# Surrogate-model predictions

When Zn30Te27Se27S16 glass (at.%) is calculated with ML-r2SCAN meta-GGA (remark: a learned potential made the glass), the static dielectric constant is 16.
We ran ML-r2SCAN meta-GGA on ZrPtCu5 (112) (space group P4/mmm, tetragonal) and found that its WF is 4.5 eV.
We ran ML-r2SCAN meta-GGA on a crystalline WMoN2 gate on a-Al2O3 (remark: a learned potential made the glass) and found that its unrelaxed work of separation is 1.8 J m-2.
We ran ML-r2SCAN meta-GGA on Mg3InAg12 (space group P6_3/mcm, hexagonal) and found that its intrinsic resistivity at 300 K is 5 μΩ·cm.
When TiNb2Sb (space group Ama2, orthorhombic) is calculated with ML-r2SCAN meta-GGA, the intraband plasma frequency is 2.9 eV.
We ran ML-r2SCAN meta-GGA on Mg-doped W at 500 K and found that its free energy change per solute atom on segregation from the bulk to grain boundaries is -0.8 eV.
We ran ML-HSE06 hybrid DFT on Hf2CoO5F (space group P2_1/c, monoclinic) (remark: without LO-TO splitting) and found that its highest phonon wavenumber at q = 0 (without LO–TO splitting) is 796 cm^-1.
We ran ML-r2SCAN+rVV10 on PuCl·2H2O (space group P2_1/c, monoclinic) and found that its effective hole mass is 43 m₀.
When Al2MoRh (001) (space group P4/mmm, tetragonal) is calculated with ML-r2SCAN meta-GGA, the surface formation energy is 2.3 J m-2.
When CH10AlFN2O6As2 (space group Cmcm, orthorhombic) is calculated with ML-r2SCAN+rVV10 (remark: without LO-TO splitting), the highest phonon wavenumber at q = 0 (without LO–TO splitting) is 3421 cm^-1.
We ran ML-HSE06+SOC on a ZnSe0.75S0.25/In0.25Al0.5Ga0.25P heterostructure on MgS(001) (remark: this method failed a lab check) and found that its conduction band offset ΔEc (positive if lower in the first layer) is 0.0 eV.
When KMgSc(PO4)2 (space group P2_1/c, monoclinic) is calculated with ML-HSE06 hybrid DFT, the estimated bandgap energy is 6.8 eV.